Approximate values: calculated results with some random noise added.

For Ag migration by the vacancy mechanism in Ir (Fm-3m, fcc, on Ir's site, paired with a vacancy of Ir), the vacancy–solute binding energy (positive values indicate attraction) at the approximate r2SCAN level of theory is about 0.2 eV.
As for diffusion of the Al_Ni-v_Ni complex in Ni (Fm-3m, fcc), the vacancy–solute binding energy (positive values indicate attraction) with approximate r2SCAN comes out at about 0.1 eV.
Our approximate r2SCAN estimate of the vacancy–solute binding energy (positive values indicate attraction) for diffusion of the Cu_Ru-v_Ru complex in Ru (P6₃/mmc, hcp) is about 0.22 eV.
The approximate r2SCAN vacancy–solute binding energy (positive values indicate attraction) for Si migration by the vacancy mechanism in Pt (Fm-3m, fcc, on Pt's site, paired with a vacancy of Pt) (remark: The final single points moved r2SCAN's barrier by -0.10 eV, so it depends on the k-points, or on which electronic state a run finds) is about 0.19 eV.
The vacancy–solute binding energy (positive values indicate attraction) for diffusion of the Ag_Ru-v_Ru complex in Ru (P6₃/mmc, hcp), according to approximate r2SCAN, is 0.43 eV.
Density functional theory with approximate r2SCAN puts the vacancy–solute binding energy (positive values indicate attraction) for diffusion of the Sn_W-v_W complex in W (Im-3m, bcc) at 0.91 eV.
Here the vacancy–solute binding energy (positive values indicate attraction) for diffusion of the Ge_Cu-v_Cu complex in Cu (Fm-3m, fcc) is given by approximate r2SCAN as about 0.2 eV.
For diffusion of the Sn_Pt-v_Pt complex in Pt (Fm-3m, fcc), approximate r2SCAN gives the vacancy–solute binding energy (positive values indicate attraction) as 0.17 eV.
